These calculated values have been blurred a little, so none is exact.

Within approximate PBE0, the transition level above valence band (+1/0) for N on O's site next to a vacancy of O in cubic Sc2O3 (Ia-3) comes to 4.19 eV.
Modelling argon hopping between interstitial positions in rhombohedral yttrium oxyfluoride (charge state 0) with approximate r2SCAN meta-GGA, one finds that the upper bound on the migration barrier (in all three dimensions) is about 2.3 eV.
Next is the complex formed by hafnium-site calcium and hafnium-site scandium in monoclinic hafnium oxide (P2_1/c) (remark: the host may rearrange around Ca_Hf–Sc_Hf(-1)), where approximate PBE0 puts the transition level above valence band (-1/-3) at about 1.60 eV.
In approximate HSE06 hybrid DFT, the migration barrier (along [0 0 1]) associated with lithium hopping between interstitial positions in zircon-type ZrSiO4 (charge state +1) is 0.23 eV.
For the unrelaxed work of separation for crystalline TaZr/a-HfSiO4, interfacial oxygen 7 nm⁻² (remark: a learned potential made the glass), the approximate r2SCAN meta-GGA value is 2.03 J/m².
According to approximate r²SCAN+rVV10 with HSE06 band edges, the electron barrier from the lower sheet into the upper for 1L-ZrNBr/1L-MoSi2N4 equals -0.78 eV.
The short answer is that the approximate r²SCAN+rVV10 work of separation for Na(110)/TaN(001) (rock salt type) is 1.4 J/m².
With the approximate r²SCAN+rVV10 with HSE06 band edges functional, the valence offset (film less substrate) for F-43m GaP(100) on P42/nmc Zn3P2(001) works out to -0.16 eV.
Based on approximate r²SCAN+rVV10 with HSE06 band edges, the valence offset (film less substrate) for 4H SiC(11-20) on Ia-3 In2O3(100) is estimated at 2.3 eV.
If approximate r2SCAN meta-GGA is used for diffusion of nickel-site magnesium via nickel vacancies in fcc nickel, the resulting vacancy formation energy is about 1.57 eV.
[approximate r2SCAN meta-GGA] The segregation energy (from the interior of GaN) for Mg in place of Ga or In at the interface of In0.25Ga0.75N on GaN(0001) (2.85×10¹⁴ per cm²) is -0.10 eV.
The approximate r2SCAN meta-GGA value of the segregation energy (from the interior of Si) for Pb substituting for Ge or Si at the Si/Si0.75Ge0.25(001) interface (sheet concentration of 1.66×10¹⁴ atoms/cm²) (remark: the alloy is an ordered stand-in) is about -0.05 eV.
Entry for the complex formed by oxygen-site nitrogen and an oxygen monovacancy in periclase (magnesium oxide) (remark: N_O–v_O(+5) may not be converged): approximate HSE06 hybrid DFT metastable transition level below conduction band (+5/+4) = about 6.11 eV.
Modelling the a-ScO1.09N0.27/Si interface (remark: a learned potential made the glass; this method failed its lab check) with approximate r²SCAN with hybrid band edges, one finds that the hole barrier is about 1.89 eV.
